{"compound": "triclinic CsKGeSeS2", "space_group": "P-1", "system": "vacant Cs site", "method": "ML-DD-RSH-CAM", "remark": "further charges may be stable", "transition level above valence band (0/-1) [eV]": 1.36}
{"compound": "monoclinic BeP2O6", "space_group": "P21/c", "system": "P self-interstitial", "method": "ML-DD-RSH-CAM", "remark": "further charges may be stable", "transition level above valence band (0/-1) [eV]": 7.45}
{"compound": "orthorhombic LiInSe2", "system": "S replacing Se", "method": "ML-r²SCAN+rVV10 with HSE06 band edges", "remark": "further charges may be stable", "transition level above valence band (0/-1) [eV]": 2.95}
{"compound": "monoclinic SnTa2O6", "space_group": "C2/c", "system": "Re replacing Ta", "method": "ML-DD-RSH-CAM", "remark": "further charges may be stable", "transition level above valence band (0/-1) [eV]": 1.83}